Surrogate-model predictions

[surrogate HSE06] monoclinic HfO2, P on the O sublattice directly beside an extra N atom between lattice sites: energy gain upon P_O(+1) + N_i(0) → P_O–N_i(+1) = 2.57 eV
[ML-predicted HSE06] α-Al2O3, Ni substituting for Al directly beside a single Ni interstitial: pair binding energy at total charge -1 = 0.93 eV
[estimated HSE06] 4H-SiC, complex of substitutional bismuth on the carbon sublattice and chlorine in place of one carbon atom: binding energy (positive if they attract) (Fermi level at the conduction band's bottom) = 0.32 eV
[ML-predicted HSE06] monoclinic ZrO2, B substituting for Zr paired with a Hf atom occupying a Zr site: binding energy (positive if they attract) (B_Zr(+1) + Hf_Zr(0) → B_Zr–Hf_Zr(+1)) = 0.01 eV